Approximate values from a learned model for known or invented materials (not simulated directly):

When Sc migration by the interstitial mechanism in ScN (space group P63mc) (charge: 3, path: the easiest) is calculated with ML-r2SCAN on a learned potential's paths, the E_mig is 1.5 eV.

When v_S migration in trigonal HgS2 (space group No. 147) (path: the easiest) is calculated with ML-r2SCAN on a learned potential's paths, the E_mig is 0.7 eV.

We ran ML-HSE06 on a learned potential's paths on Va_Zn migration in tetragonal Ba3GeO23V6Zn2 (space group No. 91) (ion charge: 2, path: the easiest) and found that its E_mig is 1.4 eV.

When O migration by the vacancy mechanism in MnTiO3 (space group R-3) (charge: -2, path: the easiest) is calculated with ML-r2SCAN on a learned potential's paths, the E_mig is 0.8 eV.

We ran ML-r2SCAN on a learned potential's paths on F migration by the vacancy mechanism in SrAlF5 (space group P21/c) (charge: 1, path: the easiest) and found that its E_mig is 0.1 eV.

When O migration by the vacancy mechanism in Cd2NiMoO6 (space group Fm-3m) (charge: -2, path: the easiest) is calculated with ML-r2SCAN+U on a learned potential's paths, the E_mig is 0.8 eV.

When Se hopping between interstitial positions in orthorhombic HgSe2TeZn2 (space group No. 36) (path: the easiest) is calculated with ML-r2SCAN+rVV10 on a learned potential's paths, the E_mig is 0.3 eV.

When Y migration by the vacancy mechanism in YP5 (space group P21/m) (charge: 3, path: the easiest) is calculated with ML-HSE06 on a learned potential's paths, the E_mig is 1.7 eV.

We ran ML-r2SCAN on a learned potential's paths on Al hopping between interstitial positions in tetragonal Al2MgO4 (space group No. 141) (ion charge: 3, path: the easiest) and found that its E_mig is 1.1 eV.

We ran ML-r2SCAN on a learned potential's paths on Ga migration by the vacancy mechanism in GaVO4 (space group I41/a) (charge: 3, path: the easiest) and found that its E_mig is 1.7 eV.

When Pd hopping between interstitial positions in orthorhombic NiPd2 (space group No. 58) (path: the easiest) is calculated with ML-r2SCAN on a learned potential's paths, the E_mig is 0.2 eV.

When O migration by the vacancy mechanism in Sr2Ti7O16 (space group R-3) (charge: -2, path: the easiest) is calculated with ML-HSE06 on a learned potential's paths, the E_mig is 0.9 eV.

When O migration by the vacancy mechanism in CaPtO3 (space group Pnma) (charge: -2, path: the easiest) is calculated with ML-HSE06 on a learned potential's paths, the E_mig is 1.5 eV.

We ran ML-r2SCAN on a learned potential's paths on v_Se migration in orthorhombic Cu2SSe2Si (space group No. 36) (ion charge: 1, path: the easiest) and found that its E_mig is 0.9 eV.

We ran ML-r2SCAN on a learned potential's paths on v_Se migration in rhombohedral SeSr2Te (space group No. 166) (ion charge: -2, path: the easiest) and found that its E_mig is 2.0 eV.

We ran ML-HSE06 on a learned potential's paths on Ca migration by the interstitial mechanism in CaGaAsS (space group R3m) (charge: 2, path: the easiest) and found that its E_mig is 0.7 eV.

When v_Al migration in rhombohedral Al2Nb (space group No. 160) (path: the easiest) is calculated with ML-r2SCAN+rVV10 on a learned potential's paths, the E_mig is 0.6 eV.

We ran ML-r2SCAN on a learned potential's paths on v_Sr migration in tetragonal MoO4Sr (space group No. 88) (ion charge: 2, path: the easiest) and found that its E_mig is 1.9 eV.

When Cd hopping between interstitial positions in rhombohedral As4CdGa4Se (space group No. 160) (ion charge: 2, path: the easiest) is calculated with ML-HSE06 on a learned potential's paths, the E_mig is 0.4 eV.

We ran ML-HSE06 on a learned potential's paths on As hopping between interstitial positions in tetragonal AsBGe2 (space group No. 122) (path: the easiest) and found that its E_mig is 0.6 eV.

We ran ML-r2SCAN on a learned potential's paths on Ag hopping between interstitial positions in tetragonal Ag (space group No. 139) (path: the easiest) and found that its E_mig is 0.0 eV.

When v_F migration in rhombohedral F6RhZn (space group No. 148) (ion charge: -1, path: the easiest) is calculated with ML-HSE06 on a learned potential's paths, the E_mig is 0.6 eV.

When v_Au migration in orthorhombic Au3Ba2 (space group No. 71) (path: the easiest) is calculated with ML-r2SCAN on a learned potential's paths, the E_mig is 0.9 eV.

We ran ML-HSE06 on a learned potential's paths on O migration by the vacancy mechanism in MgSr3Ti4O12 (space group I4mm) (charge: -2, path: the easiest) and found that its E_mig is 0.5 eV.